Estimated by a model fitted to DFT

According to ML-estimated r2SCAN+rVV10, a Sc (0001)/Ni2Si (100) stack (remark: this method has passed no lab check, and failed one on pairs that react) has a work of separation of 4 J/m².